To the reader: each result here is what a machine-learned model estimates the named functional would give, not a calculation or measurement. Some random noise has been added.

ML-r2SCAN | an interstitial Ag atom at the interface of Hf2Au on Si(110) (remark: an idealized interface) | dopant segregation energy (positive if the dopant prefers the semiconductor interior to every interface site) | -2.5 eV
The ML-HSE06 data give the binding energy (drop in energy from two distant neutral defects to one neutral pair) for the first-neighbour pair formed by the Zn-on-Ge substitution and an extra O atom between lattice sites in Ge (Fd-3m) as 0.4 eV.
At the ML-HSE06 level, the pair binding energy for Al on the Ga sublattice as a nearest neighbour of substitutional Co on the In site in InGaAs2 (remark: all defects neutral) is 0.1 eV.
Question: For an interface holding F at a coverage of 1.08 ML between In(101) and rock salt-type NaF(001) (remark: this method failed a lab check: a work of adhesion's change between two substrates), what is the relaxed adhesion energy (work per area to split the interface, minimized over which surface keeps the impurity) in ML-r2SCAN+rVV10? Answer: 0.5 J/m².
For Ag at an interstitial site at the interface of Hf2Pd on Si(001) (remark: an idealized interface), the ML-r2SCAN interfacial dopant segregation energy is about -2.44 eV.
For the F-on-Se substitution adjacent to As at a site normally held by W in monolayer WSe2, the pair binding energy (energy of the isolated neutral defects minus that of the neutral pair) expected from ML-HSE06 is 2.9 eV.
